Output of a DFT surrogate for known or invented materials

Calculations on InSn₄Pd₁₁Pt in Cm, #8 with ML-r²SCAN yield an imaginary dielectric function ε_2(633 nm) of 18.
Calculations on Ba2Fe2Sn2O in I4/mmm with ML-r²SCAN yield an imaginary dielectric function ε_2(633 nm) of 13.
Calculations on ZrPd₅Zn₄ in P4/mmm, #123 with ML-r²SCAN yield an imaginary dielectric function ε_2(633 nm) of 12.
Calculations on Ag5AsS5 in C2/m with ML-r²SCAN yield an imaginary dielectric function ε_2(633 nm) of 6.
With ML-r²SCAN, we obtain for Hf₄NiCuAs₂ in Pm, #6 an imaginary dielectric function ε_2(633 nm) of 14.
Calculations on Sn₃GeSb₃Te₁₀ in I4̄3m, #217 with ML-r²SCAN yield an imaginary dielectric function ε_2(633 nm) of 38.
With ML-r²SCAN, we obtain for CaMgCo₄ in F4̄3m, #216 an imaginary dielectric function ε_2(633 nm) of 17.
With ML-r²SCAN, we obtain for CaLaAg₄Y₄ in P2/m, #10 an imaginary dielectric function ε_2(633 nm) of 10.
Calculations on Cu₆Zn₅Gd in Cmmm, #65 with ML-r²SCAN yield an imaginary dielectric function ε_2(633 nm) of 13.
Calculations on Sc2Rh3PtGe4 in P-4m2 with ML-r²SCAN yield an imaginary dielectric function ε_2(633 nm) of 16.
With ML-r²SCAN, we obtain for Mg₂Ni₃Cu in Pmm2, #25 an imaginary dielectric function ε_2(633 nm) of 16.
Calculations on Sc₂HfAs₃ in I4/mmm, #139 with ML-r2SCAN+rVV10 yield an imaginary dielectric function ε_2(633 nm) of 10.
With ML-r²SCAN, we obtain for Sr₉La₃Ni₂P₁₂Pd₆ in P1, #1 an imaginary dielectric function ε_2(633 nm) of 10.
Calculations on CrNiZr₂ in P4/mmm, #123 with ML-r²SCAN yield an imaginary dielectric function ε_2(633 nm) of 21.
With ML-r²SCAN, we obtain for Mg₂Hf₃Pd₄ in Pm, #6 an imaginary dielectric function ε_2(633 nm) of 15.
Calculations on Sc₃MoMn₈ in P1, #1 with ML-r²SCAN yield an imaginary dielectric function ε_2(633 nm) of 22.
Calculations on La₅Al₂ in Ibam, #72 with ML-r²SCAN yield an imaginary dielectric function ε_2(633 nm) of 26.
Calculations on TiCe₂Sb in Ama2, #40 with ML-r²SCAN yield an imaginary dielectric function ε_2(633 nm) of 19.
Calculations on NbNi in R-3m with ML-r²SCAN yield an imaginary dielectric function ε_2(633 nm) of 31.
With ML-r2SCAN+rVV10, we obtain for Ba₃Lu₈Bi₃ in Immm, #71 an imaginary dielectric function ε_2(633 nm) of 14.
Calculations on Mg₂LaPd₂Zn₂P₄ in Immm, #71 with ML-r²SCAN yield an imaginary dielectric function ε_2(633 nm) of 9.
Calculations on Sc4HgS2 in Cmcm with ML-r2SCAN+rVV10 yield an imaginary dielectric function ε_2(633 nm) of 13.
With ML-r²SCAN, we obtain for Ba₂NiAsN in I4/mmm, #139 an imaginary dielectric function ε_2(633 nm) of 5.
With ML-r²SCAN, we obtain for Sc4NbRu5 in C2221 an imaginary dielectric function ε_2(633 nm) of 21.
With ML-r²SCAN, we obtain for HfIrSi in Pnma, #62 an imaginary dielectric function ε_2(633 nm) of 20.
Calculations on CoNiPdPt in I4̄m2, #119 with ML-r²SCAN yield an imaginary dielectric function ε_2(633 nm) of 28.
With ML-r²SCAN, we obtain for Mg₂Rh₅GeB₂ in P4/mbm, #127 an imaginary dielectric function ε_2(633 nm) of 17.
With ML-r²SCAN, we obtain for Al₃Ga₃FeIr₃Rh₂ in F4̄3m, #216 an imaginary dielectric function ε_2(633 nm) of 18.
Calculations on Sr₂Li₂GaC₂ in Cm, #8 with ML-r²SCAN yield an imaginary dielectric function ε_2(633 nm) of 4.
With ML-r²SCAN, we obtain for Mg3S4Al in I4/mmm an imaginary dielectric function ε_2(633 nm) of 1.
Calculations on Re₃SnP in Pm3̄m, #221 with ML-r²SCAN yield an imaginary dielectric function ε_2(633 nm) of 23.
With ML-r²SCAN, we obtain for Mg6In3Ni14Ag2Ge4 in I4/mmm an imaginary dielectric function ε_2(633 nm) of 13.